Estimates, from a fitted model

# ML-estimated elastic constant C11 [GPa]; ML-estimated thermal conductivity k [W/(m K)]; ML-estimated volume modulus [GPa]; ML-estimated formation enthalpy [eV/atom]; ML-estimated coefficient of linear thermal expansion [ppm/°C]
MoSi1.7Ge0.3 is 392 22 202 -0.42 8.5
B9Lu2O21Sb3 is 163 2.6 59 -2.56 13.5
CdIBr is 40.0 0.8 18.6 -0.88 26.5
Ge0.85Si0.15O2 is 91 6.4 60 -2.13 8.7
PdCoCr is 228 25 171 -0.01 13.3
Bi2CdTe4 is 66 0.9 35.8 -0.26 16.2
Cd2S is 80 1.5 49.4 -0.41 18.9
LaRu4Ge12 is 218 2.8 131 -0.35 11.0